ML-r2SCAN+U gives Y2SnMnO6 [R-3, #148] (at a temperature of 300 K) a lattice thermal conductivity κl in the absence of isotopic disorder of 4 W/(m·K).
ML-r2SCAN+U+rVV10 gives GaRhCl6 [P-31c] (at 300 K) a lattice thermal conductivity κl in the absence of isotopic disorder of 4 W/(m·K).
ML-r2SCAN predicts that CuInSn2S4 [P21] has a lattice contribution to the thermal conductivity at 300 K (directional average, single isotope per element, r2SCAN + BTE) of 1.2 W/(m·K).
ML-r2SCAN predicts that Zn3Hg5Te7Se [R3m] has a lattice contribution to the thermal conductivity at 300 K (directional average, single isotope per element, r2SCAN + BTE) of 0.7 W/(m·K).
ML-r2SCAN+rVV10 gives Mg3Cd3In2B2Se12 [Cmcm, #63] (at a temperature of 300 K) a lattice thermal conductivity κl in the absence of isotopic disorder of 1.6 W/(m·K).
ML-r2SCAN gives TlTiNbO6 [P312] a lattice contribution to the thermal conductivity at 300 K (directional average, single isotope per element, r2SCAN + BTE) of 4 W/(m·K).
ML-r2SCAN+U predicts that CdV2O4 [I41/amd, #141] (at a temperature of 300 K) has a lattice thermal conductivity κl in the absence of isotopic disorder of 11 W/(m·K).
ML-r2SCAN+U predicts that CoTeF4 [P21/c, #14] (at a temperature of 300 K) has a lattice thermal conductivity κl in the absence of isotopic disorder of 1.8 W/(m·K).
ML-r2SCAN gives Cs5GeP3 [P21/c, #14] a lattice contribution to the thermal conductivity at 300 K (directional average, single isotope per element, r2SCAN + BTE) of 0.32 W/(m·K).
ML-r2SCAN predicts that MgGa4P4S [R3m] (at 300 K) has a lattice thermal conductivity κl in the absence of isotopic disorder of 39 W/(m·K).
ML-r2SCAN predicts that KRb3Si6Ge2S12 [P-1] (at 300 K) has a lattice thermal conductivity κl in the absence of isotopic disorder of 0.5 W/(m·K).
ML-r2SCAN gives GaGeP [P3m1, #156] (temperature: 300) a lattice contribution to the thermal conductivity at 300 K (directional average, single isotope per element, r2SCAN + BTE) of 55 W/(m·K).